Calculated results with some random noise added

zinc blende ZnTe, C$_\text{i}$ diffusion, neutral by approximate DFT-r2SCAN => energy barrier for three-dimensional migration 0.45 eV
4H-SiC, P-Cl pair (P$_\text{C}$–Cl$_\text{C}$) by approximate DFT-HSE06 => (0/-) thermodynamic transition level below the conduction band edge -0.25 eV
rhombohedral LiTaO$_{3}$, S$_\text{i}$ diffusion, +2 charge state by approximate DFT-HSE06 => energy barrier for three-dimensional migration 1.05 eV
LaAlO3 (R-3c), Si migration by the interstitial mechanism, rhombohedral, charge 0 by approximate DFT-HSE06 (remark: r2SCAN's barrier changed by -0.34 eV from the smaller supercell to the larger, so it may not be converged in the cell's size) => energy barrier for three-dimensional migration 1.28 eV
hexagonal La2O3 (P-3m1), F on O's site next to Zr on La's site by approximate DFT-HSE06 (remark: a level of F_O–Zr_La(-2) may be missing) => binding energy of the complex (positive if bound) for F$_\text{O}$[-] + Zr$_\text{La}$[-] → (F$_\text{O}$–Zr$_\text{La}$)[2-] -0.25 eV
α-quartz GeO$_{2}$, Ti$_\text{i}$ diffusion, +4 charge state by approximate DFT-r2SCAN => migration barrier height along [0 0 1] 1.09 eV
α-Al$_{2}$O$_{3}$, Zr-Si pair (Zr$_\text{Al}$–Si$_\text{Al}$) by approximate DFT-HSE06 => (0/2-) thermodynamic transition level below the conduction band edge 0.33 eV
CuAu-type In$_{0.5}$Ga$_{0.5}$As, vacancy-Te pair (V$_\text{Ga}$–Te$_\text{As}$), ordered alloy phase by approximate DFT-HSE06 (remark: v_Ga can rearrange into a lower defect) => binding energy of the complex (positive if bound) for E$_{F}$ at the CBM 1.32 eV